Estimated by a model fitted to DFT

We ran ML-hybrid DFT (HSE06) on the Te–vacancy complex (Te<sub>O</sub>–Va<sub>Hf</sub>) in HfO<sub>2</sub> (hafnium oxide) [Pca2<sub>1</sub>, #29] (remark: shallow levels aren't counted) and found that its transition level above valence band (-2/-4) is 3.32 eV.